Surrogate-model predictions

1. Ag(001) coating on FeSi-structured RhSi(001): surrogate r²SCAN+rVV10 (remark: this method has passed no lab check, and failed one on pairs that react) work of separation 2.12 J/m²
2. P6/mmm YCu5(0001) on Pa-3 PdAs2(111): surrogate r²SCAN+rVV10 work of separation 2.93 J/m²
3. tetragonal HgCdTe2(112) [zincblende (110)]/orthorhombic Ta3N5(001) interface: surrogate r²SCAN+rVV10 work of separation 0.54 J/m²
4. orthorhombic WTe2(001)/cubic SnF3(111) interface: surrogate r²SCAN+rVV10 (remark: this method failed a lab check: work of separation) work of separation 0.16 J/m²
5. hexagonal TaB2(10-12)/hexagonal Mg(10-10) interface: surrogate r²SCAN+rVV10 work of separation 2.29 J/m²
6. orthorhombic TaB(010)/orthorhombic Co2Si(100) interface: surrogate r²SCAN+rVV10 work of separation 6.47 J/m²
7. cubic ZnSe(111)B/orthorhombic AgCuS(001) interface: surrogate r²SCAN+rVV10 work of separation 1.55 J/m²
8. cubic ZnSe(110)/orthorhombic KAuO2(010) interface: surrogate r²SCAN+rVV10 work of separation 0.32 J/m²
9. rhombohedral KLaO2(10-14)/monoclinic BiVO4(010) interface: surrogate r²SCAN+rVV10 work of separation 1.1 J/m²
10. Pm-3m TbMg(100) on I-4 Cu2ZnSnS4(001): surrogate r²SCAN+rVV10 (remark: this method failed a lab check: work of separation) work of separation 3.57 J/m²
11. monoclinic Pt3Si(11-1)/cubic TaIr3(110) interface: surrogate r²SCAN+rVV10 work of separation 4.83 J/m²
12. hexagonal MoP(10-10)/cubic ThP(100) interface: surrogate r²SCAN+rVV10 work of separation 1.88 J/m²
13. cubic InSb(110)/orthorhombic YF3(111) interface: surrogate r²SCAN+rVV10 work of separation 0.46 J/m²
14. orthorhombic Pd3Te2(110)/cubic Pd3Sn(100) interface: surrogate r²SCAN+rVV10 work of separation 2.56 J/m²
15. P63/mmc Tm(0001) on R-3m KHoS2(10-11): surrogate r²SCAN+rVV10 (remark: this method failed a lab check: work of separation) work of separation 1.48 J/m²
16. cubic Pt(111)/trigonal ZrTe2(0001) interface: surrogate r²SCAN+rVV10 work of separation 1.14 J/m²
17. cubic Pt(111)/cubic LiTl(100) interface: surrogate r²SCAN+rVV10 work of separation 3.04 J/m²
18. hexagonal Ru(0001)/rhombohedral RbDyS2(10-14) interface: surrogate r²SCAN+rVV10 (remark: this method failed a lab check: work of separation) work of separation 1.71 J/m²
19. tetragonal TaNi2(110)/hexagonal Ru7B3(10-10) interface: surrogate r²SCAN+rVV10 work of separation 5.41 J/m²
20. cubic TaRuSb(110)/tetragonal ZnSnSb2(100) interface: surrogate r²SCAN+rVV10 work of separation 1.83 J/m²
21. rhombohedral Ni3C(10-14)/tetragonal K2PtCl4(001) interface: surrogate r²SCAN+rVV10 (remark: this method failed a lab check: work of separation) work of separation 0.62 J/m²
22. P-6m2 TaN(10-10) on F-43m CdSe(110): surrogate r²SCAN+rVV10 (remark: this method failed a lab check: work of separation) work of separation 0.52 J/m²
23. cubic VN(100)/orthorhombic CaTi2O4(001) interface: surrogate r²SCAN+rVV10 work of separation 1.97 J/m²
24. cubic Si(110)/rhombohedral Sb2Te3(0001) interface: surrogate r²SCAN+rVV10 work of separation 0.74 J/m²
25. Ca(001) coating on orthorhombic perovskite-structured NaTaO3(010): surrogate r²SCAN+rVV10 (remark: this method failed a lab check: a work of adhesion's change between two substrates) work of separation 1.05 J/m²
26. P-3m1 HfS2(0001) on Fm-3m Ar(110): surrogate r²SCAN+rVV10 work of separation 0.13 J/m²
27. I41md NbP(101) on Im-3m W(100): surrogate r²SCAN+rVV10 work of separation 4.98 J/m²
28. tetragonal SrZnF4(001)/cubic TbN(100) interface: surrogate r²SCAN+rVV10 work of separation 1.05 J/m²
29. orthorhombic Pd2B(101)/tetragonal AlInP2(112) [zincblende (110)] interface: surrogate r²SCAN+rVV10 (remark: this method failed a lab check: work of separation) work of separation 1.61 J/m²
30. hexagonal NbSe2(0001)/cubic Mo3Ge(111) interface: surrogate r²SCAN+rVV10 work of separation 2.46 J/m²
31. cubic Mo3Si(110)/cubic KZnF3(110) interface: surrogate r²SCAN+rVV10 (remark: this method failed a lab check: work of separation) work of separation 1.49 J/m²
32. F-43m ZnTe(110) on Pnma NaMgF3(001): surrogate r²SCAN+rVV10 work of separation 0.27 J/m²